Surrogate-model predictions

| Crystal | Functional | Remark | Work of separation [J/m²] |
|---|---|---|---|
| tetragonal NiF2 (110) with a cubic CoSi2 (110) overlayer | estimated r2SCAN+rVV10 | this method failed a lab check: work of separation | 1.07 |
| orthorhombic Al4CO4 (110) with a cubic Si (111) overlayer | estimated r2SCAN+rVV10 | - | 1.26 |
| P63/mmc V2GaC(0001) on Fd-3m LaRh2(100) | estimated r2SCAN+rVV10 | - | 3.85 |
| trigonal Pr2O2S (0001) with a hexagonal Nb5N6 (0001) overlayer | estimated r2SCAN+rVV10 | this method failed a lab check: work of separation | 1.45 |
| trigonal BaMg2Sb2 (0001) with a cubic YIr2 (111) overlayer | estimated r2SCAN+rVV10 | this method failed a lab check: work of separation | 2.48 |
| Cmcm CaAg(111) on P-6m2 WC(10-10) | estimated r2SCAN+rVV10 | - | 2.39 |
| P-6m2 NbN(10-10) on P3121 GeO2(10-10) | estimated r2SCAN+rVV10 | this method failed a lab check: work of separation | 1.9 |
| Im-3m W(111) on Fm-3m TaC(100) | estimated r2SCAN+rVV10 | - | 3.44 |
| I41md NbP(001) on Fmmm Rb2P3(111) | estimated r2SCAN+rVV10 | this method failed a lab check: work of separation | 1.98 |
| hexagonal BaAgP (10-12) with a cubic NiO (100) overlayer | estimated r2SCAN+rVV10 | - | 0.82 |
| P21/c Ca3WO6(010) on Pnma CaSnO3(001) | estimated r2SCAN+rVV10 | - | 2.66 |
| Ce(111) on PtSi(210) (MnP structure) | estimated r2SCAN+rVV10 | this method has passed no lab check, and failed one on pairs that react | 3.11 |
| hexagonal AlB2 (10-12) with a monoclinic NbAs2 (20-1) overlayer | estimated r2SCAN+rVV10 | - | 2.01 |
| Ibam Ba2ZnBi2(011) on R-3m NaInSe2(01-12) | estimated r2SCAN+rVV10 | - | 0.78 |
| La (001)/corundum-type Al2O3 (01−12) interface | estimated r2SCAN+rVV10 | this method failed a lab check: a work of adhesion's change between two substrates | 1.46 |
| rhombohedral RbNdS2 (10-14) with an orthorhombic NiSb2 (010) overlayer | estimated r2SCAN+rVV10 | this method failed a lab check: work of separation | 0.41 |
| cubic Na2Se (111) with a monoclinic ZrTe3 (001) overlayer | estimated r2SCAN+rVV10 | this method failed a lab check: work of separation | 0.28 |
| rhombohedral Ni3S2 (01-12) with a cubic Pt (110) overlayer | estimated r2SCAN+rVV10 | - | 4.12 |
| tetragonal Ir3Si (001) with a hexagonal Ti2AlN (0001) overlayer | estimated r2SCAN+rVV10 | - | 6.93 |
| P6/mmm YGa2(0001) on Pm-3m YAg(100) | estimated r2SCAN+rVV10 | - | 3.04 |
| Pm-3m NdZn(110) on Fd-3m Ca2Ta2O7(110) | estimated r2SCAN+rVV10 | this method failed a lab check: work of separation | 1.22 |
| rhombohedral BiFeO3 (11-20) with an orthorhombic CdP2 (100) overlayer | estimated r2SCAN+rVV10 | - | 1 |
| hexagonal Be (0001) with a tetragonal CoGa3 (100) overlayer | estimated r2SCAN+rVV10 | - | 2.23 |
| Os (0001)/YF3 (111) interface | estimated r2SCAN+rVV10 | this method failed a lab check: a work of adhesion's change between two substrates | 0.72 |
| I-43d Y2C3(100) on Pm-3m CoGa(110) | estimated r2SCAN+rVV10 | - | 2.2 |
| Li (110)/KBr (001) interface | estimated r2SCAN+rVV10 | this method failed a lab check: a work of adhesion's change between two substrates | 0.27 |
| Cu3Au (111)/LaAlO3 (10−14) interface | estimated r2SCAN+rVV10 | this method failed a lab check: a work of adhesion's change between two substrates | 1.08 |
| CuPd (110)/Ti-ended Ti2SnC (0001) interface | estimated r2SCAN+rVV10 | this method has passed no lab check, and failed one on pairs that react | 4.64 |
| monoclinic CaAl4O7 (100) with a tetragonal Ti5Se4 (110) overlayer | estimated r2SCAN+rVV10 | this method failed a lab check: work of separation | 0.7 |
| hexagonal MoC (11-20) with a hexagonal Pd2Si (0001) overlayer | estimated r2SCAN+rVV10 | - | 3.46 |
| cubic AlP (110) with a hexagonal Ti2GaN (0001) overlayer | estimated r2SCAN+rVV10 | this method failed a lab check: work of separation | 3.08 |
| Pm-3m ErMg(100) on R-3m B6O(10-11) | estimated r2SCAN+rVV10 | this method failed a lab check: work of separation | 3.97 |